Machine-learning estimates (not calculations).

ML-r2SCAN run on strontium indium oxide (space group P21/m, No. 11) finished: estimated VBM–CBM gap = 2.8 eV
ML-r2SCAN run on K3Li2Ba3Al4O2(BO3)6Cl (space group P-62c, No. 190) finished: estimated VBM–CBM gap = 5.0 eV
ML-LDA run on LaRuZn4 (space group Pmma, No. 51) finished: estimated VBM–CBM gap = 0.0 eV
ML-r2SCAN run on SrPt2GeSi (space group P4/nmm) finished: estimated VBM–CBM gap = 0.0 eV
ML-r2SCAN run on SrCa4Mg3CuS9 (space group P-3) finished: estimated VBM–CBM gap = 0.1 eV
ML-r2SCAN run on In3MgAg3 (space group Cmcm, No. 63) finished: estimated VBM–CBM gap = 0.0 eV
ML-r2SCAN run on ZrF4 (space group P-1) finished: estimated VBM–CBM gap = 6.2 eV
ML-r2SCAN run on ZrCoAl5 (space group P4/mmm, No. 123) finished: estimated VBM–CBM gap = 0.0 eV